A fitted model's guesses for possibly hypothetical materials (not first-principles results).

When CePd2Si2 (cerium palladium silicide) (I4/mmm) is calculated with ML-r2SCAN meta-GGA, the density of states at the Fermi energy is 0.66 per eV per atom.
We ran ML-r²SCAN+rVV10 on Y2Ga (P63/mmc) and found that its density of states at the Fermi energy is 0.86 per eV per atom.
When NiCuPt3Zn2Ga3 (P4/nmm) is calculated with ML-r²SCAN+rVV10, the density of states at the Fermi energy is 0.347 per eV per atom.
When Y2GaAlC (P4/mmm) is calculated with ML-r²SCAN+rVV10, the density of states at the Fermi energy is 0.205 per eV per atom.
When Be8Ga2B (beryllium gallium boride) (Immm) is calculated with ML-r2SCAN meta-GGA, the density of states at the Fermi energy is 0.154 per eV per atom.
We ran ML-r2SCAN meta-GGA on Ca6Zn2CdRh6 intermetallic (R-3m) and found that its density of states at the Fermi energy is 0.480 per eV per atom.
We ran ML-r2SCAN meta-GGA on Ni3N9Si (P63/mmc) and found that its density of states at the Fermi energy is 0.198 per eV per atom.
We ran ML-r2SCAN meta-GGA on Hf5Sb3 (hafnium antimonide) (Pnma) and found that its density of states at the Fermi energy is 0.599 per eV per atom.